Estimated by a model fitted to DFT

surrogate HSE06 run on 4H-SiC, As_C-Se_C complex finished: binding energy evaluated at mid-gap = -0.9 eV
ML-estimated HSE06 run on rutile TiO2 (space group P42/mnm), aluminum at a titanium site next to iodine replacing an oxygen atom finished: binding energy with pair and constituents neutral = 3.53 eV